Task: estimate the ML-DFT-r2SCAN result for amorphous Ti50Zr30Hf20 oxide (remark: a learned potential made the glass).
Answer: static dielectric constant 25.4

Q: What does ML-DFT-r2SCAN give for hexagonal HfY6Sc2 (No. 189)?
A: The formation energy is 0.08 eV/atom.

Task: estimate the ML-DFT-r2SCAN result for Cs2Mo3S10 (C2/c).
Answer: mean electron effective mass 4.3 m_e

Task: estimate the ML-DFT-r2SCAN result for a (100)-oriented surface of monoclinic SrLaBeTaO6 (No. 14).
Answer: surface energy 1.15 J/m2